Formula, Symmetry, Case, Functional, Result
Tb2NiGe2Ir, No. 44, -, ML-r2SCAN, absorptive part of the interband relative permittivity at 5 eV 9.0
Cu12Mg3As, No. 47, -, ML-r2SCAN, DFT+SOC formation energy -0.07 eV/atom
AsNi5, No. 36, -, ML-r2SCAN+rVV10, atomic volume 11.0 Å3/atom
In8Pd2Ga, No. 71, -, ML-r2SCAN, crystal density 7.97 g/cm³
YNbPt2Ba2, No. 31, -, ML-r2SCAN, DFT+SOC formation energy -0.63 eV/atom
Ca3CoFeO6, No. 2, for T = 300 K, ML-r2SCAN+U, anharmonic phonon linewidth as a percentage of phonon frequency (weighted by heat capacity) 4.45
Ca12Pt5P, No. 12, -, ML-r2SCAN+rVV10, atomic volume 29.4 Å3/atom
CsTlCuVTe4, No. 9, -, ML-r2SCAN+rVV10, magnetization 0.007 T
RbW2O5(PO4), No. 8, -, ML-r2SCAN, effective mass of holes in the c direction 3.9 m0
CLa4Ag, No. 216, -, ML-r2SCAN, average acoustic velocity 1.68 km s⁻¹
Pt5AuTe, No. 44, -, ML-r2SCAN, average acoustic velocity 1.70 km s⁻¹
ordered YSi0.5Sn1.5, No. 69, -, ML-r2SCAN, R at the reflectance dip 55.2 %